# Surrogate-model predictions for real and hypothetical materials

Q: What does ML-r²SCAN+U+rVV10 give for iron palladium chloride (FePdCl6) in C2/c?
A: The hole effective mass m_p* is 7.6 m0.

Task: estimate the ML-r2SCAN meta-GGA result for O6P2Ra in P21/c.
Answer: hole effective mass m_p* 11.3 m0

Q: What does ML-r²SCAN+rVV10 give for As3Rb2S8Tl5 in Cc?
A: The hole effective mass m_p* is 2.12 m0.

Task: estimate the ML-r²SCAN+U result for magnesium manganese tungsten fluoride (Mg3Mn4W6F28) in P21/c.
Answer: hole effective mass m_p* 19.9 m0

Q: What does ML-r2SCAN meta-GGA give for NiO14Si2Sr8 in P2/c?
A: The hole effective mass m_p* is 5.3 m0.

Q: What does ML-r²SCAN+rVV10 give for Cl9Cs2RbSb2 in P-3m1?
A: The hole effective mass m_p* is 0.88 m0.

Q: What does ML-r2SCAN meta-GGA give for SrC2Br6·5H2O in C2/c?
A: The hole effective mass m_p* is 6.4 m0.

Task: estimate the ML-r2SCAN meta-GGA result for cesium silver fluoride (CsAgF6) in Pa-3.
Answer: hole effective mass m_p* 11.0 m0

Task: estimate the ML-r2SCAN meta-GGA result for Th(TeO3)2 (thorium tellurite) in P21/c.
Answer: hole effective mass m_p* 3.6 m0

Task: estimate the ML-r²SCAN+rVV10 result for As8BF5H9NS in P-1.
Answer: hole effective mass m_p* 2.06 m0

Q: What does ML-r2SCAN meta-GGA give for B3C2N5 in P3m1?
A: The hole effective mass m_p* is 0.86 m0.

Task: estimate the ML-r²SCAN, averaged at 300 K, over all directions result for BaBrF in Pmn21.
Answer: average hole effective mass 2.91 m0

Task: estimate the ML-r2SCAN meta-GGA result for Cs7KLi8Mg8O16 in Cm.
Answer: hole effective mass m_p* 8.0 m0

Q: What does ML-r2SCAN meta-GGA give for Cs6Ge2O7 in P21/c?
A: The hole effective mass m_p* is 16.8 m0.

Q: What does ML-r²SCAN+rVV10 give for Cl11Ga2Li2PbTl in R-3?
A: The hole effective mass m_p* is 4.2 m0.

Q: What does ML-r²SCAN+rVV10 give for Al3ClH4RaTe3 in Cc?
A: The hole effective mass m_p* is 1.65 m0.

Task: estimate the ML-r2SCAN meta-GGA result for sodium bismuth tantalum oxide (NaBi5Ta4O18) in Cm.
Answer: hole effective mass m_p* 4.0 m0

Q: What does ML-r²SCAN+rVV10 give for Cu3SbTe3 in R-3?
A: The hole effective mass m_p* is 0.42 m0.

Task: estimate the ML-r2SCAN meta-GGA result for LiZnAlF6 in P312.
Answer: hole effective mass m_p* 6.5 m0

Task: estimate the ML-r2SCAN meta-GGA result for FMgO4PZn in C2/c.
Answer: hole effective mass m_p* 4.6 m0

Q: What does ML-r2SCAN meta-GGA give for sodium chromium promethium oxide (NaCr2PmO8) in I-4m2?
A: The hole effective mass m_p* is 5.4 m0.

Q: What does ML-r²SCAN+rVV10 give for thorium selenide (Th2Se5) in Pbcn?
A: The hole effective mass m_p* is 0.304 m0.

Q: What does ML-r²SCAN+rVV10 give for lanthanum holmium sulfide (La4Ho2S9) in Pbcn?
A: The hole effective mass m_p* is 1.05 m0.

Q: What does ML-r2SCAN meta-GGA give for CaN14Si10 in P3m1?
A: The hole effective mass m_p* is 2.43 m0.